Estimated by a model fitted to DFT

{"compound": "diamond-cubic Ge", "space_group": "Fd-3m", "system": "tellurium on the germanium site next to a beryllium atom at an interstitial site", "method": "estimated HSE06", "binding energy (positive if they attract) (Fermi level at the conduction band's bottom) [eV]": 0.56}
{"compound": "α-Al2O3", "system": "nearest-neighbor pair of Te substituting for O and Ca in place of one Al atom", "method": "ML-estimated HSE06", "binding energy for Ca_Al(-1) + Te_O(0) → Ca_Al–Te_O(-1) [eV]": 0.41}
{"compound": "α-quartz SiO2", "space_group": "P3221", "system": "one F atom in an interstitial position immediately neighbouring the Sb-on-Si substitution", "method": "ML-estimated HSE06", "remark": "shallow levels aren't counted", "0/-2 ionization level above the VBM [eV]": 5.91}
{"compound": "rock-salt MgO", "system": "vacancy of O next to a vacancy of O", "method": "ML-estimated HSE06", "remark": "shallow levels aren't counted", "CBM-referenced depth of ε(+1/0) [eV]": 2.63}
{"compound": "zinc-blende AlAs", "system": "nearest-neighbour pair of the Fe-on-Al substitution and Sb on the Al sublattice", "method": "ML-HSE06", "binding energy (positive if they attract) (Fe_Al(-1) + Sb_Al(+1) → Fe_Al–Sb_Al(0)) [eV]": 0.53}
{"compound": "3C-SiC", "system": "Bi at a Si site paired with Ge at a Si site", "method": "estimated HSE06", "binding energy with pair and constituents neutral [eV]": -0.09}
{"compound": "monoclinic HfO2", "system": "interstitially diffusing Pd in charge state 0", "method": "ML-estimated HSE06", "kinetic barrier to long-range diffusion [eV]": 2.32}
{"compound": "HfZrO4", "space_group": "Pc", "system": "S on O's site next to Ti on Hf's site, an ordered alloy", "method": "estimated HSE06", "remark": "shallow levels aren't counted", "+6/+4 ionization level above the VBM [eV]": 1.05}
{"compound": "Y2O3", "space_group": "Ia-3", "system": "0 state of Mg_int, bixbyite", "method": "ML-predicted r2SCAN", "rate-limiting migration barrier [eV]": 1.12}
{"compound": "ZnSe", "space_group": "F-43m", "system": "Ti(i) in charge state +1, zinc-blende", "method": "ML-r2SCAN", "long-range migration barrier [eV]": 1.27}
{"compound": "monoclinic ZrO2", "system": "Fe on Zr's site next to Mg on Zr's site", "method": "ML-estimated HSE06", "defect-pair binding energy for Fe_Zr(-1) + Mg_Zr(-2) → Fe_Zr–Mg_Zr(-3) [eV]": -0.24}
{"compound": "wurtzite AlN", "system": "Fe_Al-Mn_Al pair", "method": "estimated HSE06", "remark": "shallow levels aren't counted", "+1/0 charge-state transition energy above the VBM [eV]": 1.31}
{"compound": "Si3N4", "space_group": "P63/m", "system": "interstitial As diffusion, β-phase, charge +3", "method": "estimated r2SCAN", "migration barrier [eV]": 0.3}
{"compound": "bixbyite In2O3", "system": "N_O-Y_In pair", "method": "ML-predicted HSE06", "remark": "shallow levels aren't counted", "+1/0 thermodynamic level (from VBM) [eV]": 1.72}
{"compound": "ZnO", "space_group": "P63mc", "system": "Fe migration by the vacancy mechanism, wurtzite, on Zn's site, paired with a vacancy of Zn, charge -2", "method": "ML-r2SCAN", "rate-limiting migration barrier [eV]": 1.06}
{"compound": "molybdenite (MoS2)", "space_group": "P63/mmc", "system": "Si at a site normally held by Mo next to one F atom in place of a host S atom", "method": "ML-estimated HSE06", "remark": "shallow levels aren't counted", "-1/-2 level relative to the VBM [eV]": 1.42}
{"compound": "BAs", "space_group": "F-43m", "system": "Hf substituting B and migrating via a B vacancy carrying total charge -1, zinc-blende", "method": "estimated HSE06", "migration enthalpy [eV]": 3.86}
{"compound": "c-Si", "system": "C on the Si sublattice next to one Pd atom in place of a host Si atom", "method": "ML-HSE06", "reaction energy gain for C_Si(0) + Pd_Si(0) → C_Si–Pd_Si(0) [eV]": 0.62}
{"compound": "ZB InP", "system": "Re_In-Sn_In pair", "method": "ML-estimated HSE06", "remark": "shallow levels aren't counted", "distance of the +2/+1 level below the conduction band [eV]": 0.59}
{"compound": "NiSi2", "system": "interstitial H atom, fluorite-type", "method": "surrogate r2SCAN", "hopping barrier for long-range diffusion [eV]": 0.45}
{"compound": "C", "space_group": "Fd-3m", "system": "interstitial cobalt beside a C_i interstitial", "method": "ML-HSE06", "complex binding energy for total charge -1 [eV]": 4.51}
{"compound": "alpha-BeO", "system": "first-neighbour pair formed by a single Cr interstitial and the Ge_Be substitutional defect", "method": "ML-estimated HSE06", "binding energy associated with Ge_Be(-2) + Cr_i(-1) → Ge_Be–Cr_i(-3) [eV]": 1.48}
{"compound": "hexagonal GaN", "system": "Re_Ga-S_N pair", "method": "estimated HSE06", "binding energy (positive if they attract) (Re_Ga(-1) + S_N(+1) → Re_Ga–S_N(0)) [eV]": 0.99}
{"compound": "W", "system": "Re_W with a neighbouring V_W, bcc", "method": "estimated r2SCAN", "rate-limiting migration barrier [eV]": 2.05}